Machine-learning estimates, not calculations

According to ML-HSE06, Ag on Si's site next to interstitial O in 4H-SiC in P63mc has a binding energy (positive if they attract) (Ag_Si(-1) + O_i(0) → Ag_Si–O_i(-1)) of 1.11 eV. According to ML-estimated HSE06, the In_Hf-N_i pair in monoclinic HfO2 has a binding energy associated with In_Hf(-1) + N_i(+2) → In_Hf–N_i(+1) of 0.93 eV.